Neural-network predictions for real and hypothetical materials (not calculations):

ML-r2SCAN with HSE06 band edges predicts that a S interstitial in orthorhombic Au2S3 (Fdd2) (remark: further charges may be stable) has an ε(0/+) − E_v of 0.4 eV.
ML-DFT-r2SCAN gives cubic Rb2KAsF6 (Fm-3m) an average electron effective mass of 1.9 m_e.
ML-r2SCAN+rVV10 with HSE06 band edges predicts that Fm-3m TiN(100) on I-42m Cu2ZnGeS4(001) (remark: this method failed a lab check) has an n-type barrier height of 0.3 eV.
ML-r2SCAN with hybrid band edges predicts that gallium nitride with an a-Sn0.7Zr0.3O2 overlayer (remark: a learned potential made the glass; this method failed a lab check) has a conduction-band offset ΔE_c (Sn0.7Zr0.3O2 minus GaN) of -0.5 eV.